| compound | space group | theory | states at the Fermi level [per eV per atom] |
|---|---|---|---|
| La2MgCu4Ga3 | C2/m | ML-DFT (r2SCAN) | 0.658 |
| W3Pd4Zn4 | Immm | ML-DFT (r2SCAN) | 0.385 |
| Ag2Al3Se6 | C2/m | ML-DFT (r2SCAN) | 0.342 |
| Ba2AuMg3In4 | P-4m2 | ML-DFT (r2SCAN) | 0.547 |
| Hf2Au4Ga5 | P2/m | ML-DFT (r2SCAN) | 0.284 |
| SiPd2 | P6_3/mmc | ML-DFT (r2SCAN) | 0.300 |
| Mg2AuGe | P4/mmm | ML-DFT (r2SCAN) | 0.307 |
| CoGa3Ge3 | R-3 | ML-DFT (r2SCAN) | 0.283 |
| CaPd2SiSn | P4/nmm | ML-DFT (r2SCAN) | 0.455 |
| CrCo2Pt | P4/mmm | ML-DFT (r2SCAN) | 0.642 |
| CaAl6Ir2Pd8 | Immm | ML-DFT (r2SCAN) | 0.301 |
| Zn5Cu | Cm | ML-DFT (r2SCAN) | 0.190 |
| HfMnTa5 | P4/mmm | ML-DFT (r2SCAN) | 0.94 |
| Zr3ZnN | Cmcm | ML-DFT (r2SCAN) | 0.652 |
| HfNi2Sb2 | Pmmn | ML-DFT (r2SCAN) | 0.482 |
| Hf3Ta2VC4 | P-4m2 | ML-DFT (r2SCAN) | 0.336 |
| LaCoCuPd5 | P3m1 | ML-DFT (r2SCAN) | 0.474 |
| Fe4Ni15Al | P4/mmm | ML-DFT (r2SCAN) | 0.526 |
| Ti6Co5Mg | Immm | ML-DFT (r2SCAN) | 0.556 |
| NpMg2 | Pbam | ML-DFT (r2SCAN) | 0.662 |
| YMg6In2 | Imm2 | ML-DFT (r2SCAN) | 0.376 |
| InCu10BiTe8 | R3 | ML-r2SCAN+rVV10 | 0.291 |
| LaCu5Si | Pnma | ML-DFT (r2SCAN) | 0.358 |
| Ca5Be12In7 | I4/mmm | ML-DFT (r2SCAN) | 0.302 |